Machine-learning estimates, not calculations

ML-estimated r²SCAN+rVV10 gives a tetragonal InGaSb2(100) [zincblende (110)]/rhombohedral RbYS2(10-14) stack a work of separation of 0.41 J/m².
ML-estimated r²SCAN+rVV10 gives a cubic HfN(100)/tetragonal HfO2(001) stack (remark: this method failed a lab check: work of separation) a work of separation of 2.04 J/m².
ML-estimated r²SCAN+rVV10 gives a monoclinic Pd7Se2(001)/orthorhombic Cu2GeTe3(010) stack a work of separation of 1.23 J/m².
ML-estimated r²SCAN+rVV10 gives a cubic LaS(100)/cubic CaSe(100) stack (remark: this method failed a lab check: work of separation) a work of separation of 1.31 J/m².
ML-estimated r²SCAN+rVV10 gives a tetragonal W5Si3(110)/cubic AlSb(110) stack (remark: this method failed a lab check: work of separation) a work of separation of 2.29 J/m².
ML-estimated r²SCAN+rVV10 predicts that a trigonal Sc2C(0001)/orthorhombic TiB(101) stack has a work of separation of 3.38 J/m².
ML-estimated r²SCAN+rVV10 predicts that a monoclinic TiO(001)/hexagonal NbN(10-10) stack has a work of separation of 2.91 J/m².
ML-estimated r²SCAN+rVV10 predicts that an orthorhombic SrH2(100)/orthorhombic Ca2Si(001) stack has a work of separation of 0.82 J/m².
ML-estimated r²SCAN+rVV10 gives a hexagonal Nb4AlC3(0001)/cubic C(111) stack (remark: this method failed a lab check: work of separation) a work of separation of 6.36 J/m².
ML-estimated r²SCAN+rVV10 gives a hexagonal LiPd(10-10)/orthorhombic Cu3Al(100) stack a work of separation of 3.33 J/m².
ML-estimated r²SCAN+rVV10 gives a cubic YPt2(111)/cubic NbRh3(111) stack a work of separation of 4.23 J/m².
ML-estimated r²SCAN+rVV10 gives a tetragonal WSi2(001)/orthorhombic Cu2CdSiS4(110) stack (remark: this method failed a lab check: work of separation) a work of separation of 1.16 J/m².